Crystal; Space group; System; Functional; Remark; Result
Li3PuSe3; R-3; -; ML-r²SCAN; -; mean linear CTE at room temperature 18.6 ×10⁻⁶ K⁻¹
Ba₁₀AlGa₃O₁₂; I4₁/a, No. 88; -; ML-r²SCAN; -; static k value 21.4
Nb₂CoCuSn₂; P4̄m2, No. 115; -; ML-r²SCAN; -; estimated E_g 0.22 eV
amorphous Si63Sr31Ti6 oxynitride with 40% N; -; -; ML-r²SCAN; a learned potential made the glass; energy of formation per atom -2.31 eV/atom
amorphous As45Ga13Se42; -; -; ML-HSE; a learned potential made the glass; estimated E_g (without band tails) 1.94 eV
Li2O2; I41/acd; (112) surface; ML-r²SCAN; -; IP 4.00 eV
Al2Zn2Cu2SiPd; F-43m; -; ML-r²SCAN; -; estimated E_g 0.00 eV
amorphous Nb48La31Hf21 oxide; -; -; ML-r2SCAN+rVV10; a learned potential made the glass; ΔE_form -3.35 eV/atom
Ra4RhO6; R-3c; (11-20) surface, from the bulk band edges; ML-r²SCAN; -; IP 2.34 eV
Nb₆RuPt; I4/mmm, No. 139; -; ML-r²SCAN; -; plasma frequency 4.52 eV
SrCdNi₂Ag₂F₁₆; C2, No. 5; -; ML-r2SCAN+U; -; incompressibility 45.8 GPa
amorphous hafnium silicate with a crystalline HfAlC₂ metal gate; -; -; ML-r²SCAN; a learned potential made the glass; unrelaxed work of separation 2.29 J/m²